These calculated values have been blurred a little, so none is exact.

Evaluating the interfacial segregation energy relative to bulk GaN for H_i at the AlN/GaN(0001) heterointerface (areal density 2.85 × 10¹⁴ cm⁻²) with approximate hybrid DFT (HSE06) gives about -0.14 eV.
Question: For interfacial Bi occupying As or P lattice sites in the In0.5Ga0.5P/GaAs(001) heterostructure (areal density 1.56 × 10¹⁴ cm⁻²), what is the band offset shift (In0.5Ga0.5P − GaAs) in approximate hybrid DFT (HSE06)? Answer: about 0.01 eV.
For V_Zn-mediated In_Zn diffusion in zinc blende ZnTe (charge state -1), we find the approximate DFT (r2SCAN) migration barrier in all three dimensions to be about 1.27 eV.
Using approximate hybrid DFT (HSE06), we find that the pairing energy (N_O′ + Y_Hf′ → (N_O-Y_Hf)′′, energy released on pairing) for Y at the Hf position next to N at the O position (Y_Hf–N_O) in ferroelectric orthorhombic hafnium oxide is about -0.5 eV.
Approximate r2SCAN+rVV10 with HSE06 band edges | BaF2(111) [Fm-3m] grown on SiGe(110) [F-43m] | CBM of BaF2 relative to SiGe | 2.74 eV
The table lists the approximate r2SCAN+rVV10 with HSE06 band edges CBM of CaI2 relative to MoO3 for a CaI2/MoO3 heterobilayer as about 4.14 eV.
For Mg at the Al position next to Ga at the Al position (Mg_Al–Ga_Al) in theta-alumina, we find the approximate DFT (r2SCAN) pairing energy (Ga_Al^{×} + Mg_Al^{×} → (Ga_Al-Mg_Al)^{×}, energy released on pairing) to be about -0.26 eV.
The metastable (0/-1) level relative to the valence band maximum for an O self-interstitial (O_i) in ordered Hf0.5Zr0.5O2 (Pc, modeled as an ordered alloy), according to approximate PBE0, is about 2.9 eV.
Result for an O self-interstitial next to Ti at the Hf position (O_i–Ti_Hf) in monoclinic hafnium oxide (P2_1/c), approximate hybrid DFT (HSE06) level, pairing energy (neutral defects, energy released on pairing): 0.48 eV.
Our approximate r2SCAN+rVV10 with HSE06 band edges estimate of the VBM of BN relative to RuAl2 for BN(0001) [P6_3/mmc] grown on RuAl2(111) [Fddd] is about -3.93 eV.
For reference, the approximate DFT (r2SCAN) migration energy along [1 0 0] for Co interstitial migration in ordered ferroelectric Hf0.5Zr0.5O2 (charge state +3) (remark: At the highest saddle the closed shell isn't the lowest electronic state; If the spin changes on the way, to 2 unpaired electrons, the barrier in r2SCAN in the smaller cell could be as low as 3.18 eV; If the spin changes on the way, to 4 unpaired electrons, the barrier in r2SCAN could be as low as 2.86 eV; If the spin changes on the way, to 4 unpaired electrons, the barrier in HSE06 could be as low as 2.88 eV) is about 3.34 eV.
Within the approximate hybrid DFT (HSE06) approximation, the (-3/-4) level relative to the valence band maximum for Si on N's site next to Ti on Si's site in beta-Si3N4 (P63/m) (remark: some electrons of Si_N–Ti_Si(-3) may be the host's own; some electrons of Si_N–Ti_Si(-4) may be the host's own; Si_N–Ti_Si(-4) may not be converged) takes the value about 5.4 eV.
